cubic BN(110) grown on tetragonal ZnGeP₂(110)
functional: ML-r2SCAN+rVV10
remark: this method failed a lab check
interface separation energy: 0.60 J/m²

(010)-oriented C2 Hf1 O15 Te3 surface (P-1)
functional: ML-r2SCAN
IP: 8.06 eV

Cu4 Si23 (Pm-3n)
functional: ML-r2SCAN, quasi-harmonic to first order
mean linear thermal expansion coefficient at room temperature from r2SCAN: 6.5 ppm/K

(103)-oriented Ba1 Gd1 La1 O4 surface (P2₁2₁2₁)
functional: an ML model of the study of adsorption in HSE06 (starting from r2SCAN's structures)
hydrogen adsorption energy calculated with the HSE06 hybrid functional: 0.13 eV

LaMoN3 (R3c)
functional: ML-r2SCAN
remark: without LO-TO splitting
highest-frequency Γ mode without LO–TO splitting: 931 cm⁻¹

Ba4 O10 Pt1 Ti2 (Cmce)
functional: ML-HSE06
high-frequency dielectric constant: 4.32

Mg3 Pt2 Sr1 (C2/m)
functional: ML-revTPSS
formation enthalpy: -0.65 eV per atom

non-crystalline AlSiTiOx (Al:Si:Ti = 61:26:13)
functional: ML-r2SCAN with HSE06's shift
remark: a learned potential made the glass; this method failed a lab check
predicted optical band gap Eg from the Tauc plot: 4.40 eV

Cr1 Ir1 O6 Sc1 (P4₂nm)
functional: ML-r2SCAN+U
predicted bandgap: 0.05 eV

Fe1 Nb1 O8 Tc1 Zr1 (I4₁/amd)
functional: ML-r2SCAN
direction-averaged phonon thermal conductivity of the isotopically pure crystal at room temperature from the Boltzmann transport equation with r2SCAN: 5.0 W/mK

C₂₄H₃₂N₈O₆S₂ (P-1)
functional: ML-r2SCAN+rVV10
hole effective mass: 10.5 m₀

trigonal CaSb₂O₆(10-12) deposited on cubic InAs(100)
functional: ML-r2SCAN+rVV10 with HSE06 band edges
valence band offset ΔEv (positive if lower in InAs): -3.70 eV

amorphous Si85Co15 oxynitride with 59% N
functional: ML-r2SCAN with HSE06's shift
remark: a learned potential made the glass; this method failed a lab check
predicted optical band gap Eg from the Tauc plot: 3.93 eV

Li2Mg3SnP4 (I-42m)
functional: ML-HSE06 with spin-orbit coupling where it matters, over all directions
electron effective mass: 0.42 m₀

As3 Ho1 Se4 Si3 (P6/mmm)
functional: ML-r2SCAN+rVV10
formation enthalpy: -0.58 eV per atom

(100)-oriented O4 Ta1 Zr3 surface (Pm-3m)
functional: ML-r2SCAN
r²SCAN adsorption energy of F: -2.43 eV

Ca1 Pt3 Ti2 (P4/mmm)
functional: ML-PBEsol
formation enthalpy: -0.89 eV per atom

amorphous Si15Ge20Sb5S60
functional: ML-r2SCAN+D3
remark: a learned potential made the glass
formation energy: -0.39 eV per atom

F8 Sn2 W1 (C2/m)
functional: ML-r2SCAN+U
remark: without LO-TO splitting
highest-frequency Γ mode without LO–TO splitting: 604 cm⁻¹

Bi8 Nb7 O32 Ta1 (Pc)
functional: ML-r2SCAN+U
electron effective mass: 1.54 m₀

As2 Fr1 Ge2 (R-3m)
functional: ML-r2SCAN
electron-phonon resistivity at 300 K: 75 μΩ-cm

stack with a mixed oxide of barium (50%) and beryllium (50%) between amorphous SiO₂ and amorphous HfO₂
functional: ML-r2SCAN
remark: a learned potential made the glass; this method failed a lab check; the HfO2 is largely crystalline
threshold voltage shift: -0.830 V

B4 P1 (Cm)
functional: ML-HSE06
high-frequency dielectric constant: 7.23

(110)-oriented wurtzite-stannite Ag₂ZnGeS₄ surface
functional: ML-r2SCAN+rVV10
IP: 5.71 eV